Properties predicted by machine learning for materials that may not exist (not simulated directly):

We ran ML-r2SCAN+rVV10 on a K(110)/BaO-terminated cubic perovskite-type BaZrO3(001) stack (remark: this method failed a lab check) and found that its W_sep is 0.3 J m-2. When La2PClO6 (Amm2, orthorhombic) is calculated with ML-r²SCAN, the elastic shear modulus is 38 GPa. When CdS(100) (F-43m) covered by NbRh3(100) (Pm-3m) is calculated with ML-r2SCAN+rVV10 with HSE06 band edges (remark: this method failed a lab check), the electron Schottky barrier is 0.7 eV. We ran ML-r²SCAN on CuRuO3 (C2221, orthorhombic) and found that its Drude plasma frequency is 1.1 eV. We ran ML-r²SCAN on CaPbO5 (R-3c, rhombohedral) (remark: without LO-TO splitting) and found that its highest Γ-point phonon frequency is 877 1/cm. When Ca2Mn3Fe2Pb3Se10 (P21/m, monoclinic) is calculated with ML-r2SCAN+rVV10, the isotropic average of the lattice thermal conductivity tensor at room temperature without isotopic disorder (phonon Boltzmann equation, r2SCAN meta-GGA) is 0.6 W/m-K. We ran ML-r²SCAN on Pt5Ga3 (Cmmm, orthorhombic) and found that its incompressibility is 209 GPa. When TiSi2(010) (Cmcm) deposited on CdSe(0001)A (P63mc), lattice match 2 is calculated with ML-r2SCAN+rVV10 (remark: this method failed a lab check), the W_sep is 1.4 J m-2. We ran ML-r2SCAN+rVV10 on CuGeIrS4 (Imma, orthorhombic) and found that its average linear thermal expansivity at room temperature is 8 ppm/°C. When PbCoHBP2O9 (P-1, triclinic) is calculated with ML-HSE06, the estimated energy gap is 5.0 eV. We ran ML-r2SCAN+rVV10 on Mg2TeSe (I-42d) and found that its ΔE_f is -1.2 eV atom⁻¹. When ZrSe2(100) (Pca21) covered by NbP(001) (I41md) is calculated with ML-r2SCAN+rVV10 with HSE06 band edges (remark: this method failed a lab check), the electron Schottky barrier is 0.3 eV. When a Sc_Ge center in Sc4Ge3O12 (I-43d, cubic) (optimal growth conditions for forming the defect) is calculated with ML-r2SCAN with HSE06 band edges (remark: further charges may be stable), the formation energy ΔE_f with the Fermi level at the center of the bandgap is 1.2 eV. When a Sn(100)/zircon-type HfSiO4(101) stack is calculated with ML-r2SCAN+rVV10 with HSE06 band edges, the electron Schottky barrier is 3.5 eV. When non-crystalline 68Nb2O5–32Bi2O3 (mol%) is calculated with ML-r2SCAN with HSE06's shift (remark: a learned potential made the glass; this method failed a lab check), the estimated E_Tauc is 3.9 eV. We ran ML-r²SCAN on ScTa on amorphous HfO2 (remark: a learned potential made the glass) and found that its ideal work of separation with unrelaxed surfaces is 3.9 J m-2. When non-crystalline Si0.72Al0.28O0.911N0.633 is calculated with ML-r²SCAN (remark: a learned potential made the glass), the static dielectric constant ε_0 is 6.9. We ran ML-r²SCAN on the Cd–Hg antisite pair in HgCdZn2Te4 (I-4, tetragonal) (charge: 0) and found that its antisite pair formation energy (nearby sites) is 0.0 eV. We ran ML-r²SCAN on the F–As antisite pair in CuAsF5 (Cc, monoclinic) (charge: 0) and found that its antisite pair formation energy (nearby sites) is 4.0 eV. We ran ML-r²SCAN on NbNi3Al6Si2 (P4/mmm, tetragonal) and found that its elastic shear modulus is 84 GPa. When the (20-21) face of LiBa2BiTe (P63/mmc, hexagonal) is calculated with ML-r2SCAN+rVV10, the surface energy per unit area is 0.6 J m-2. We ran ML-PBEsol on Zr4Mn3Co5Ge9 (P63/mmc, hexagonal) and found that its room-temperature resistivity is 144 micro-ohm cm. When La3SiO2N3 (Fmm2, orthorhombic) is calculated with ML-HSE06, the high-frequency dielectric constant is 5.9. We ran ML-r²SCAN on the (010) surface of Zn2TiRh3PdIn (Pmn21) and found that its E_vac − E_F is 4.5 eV.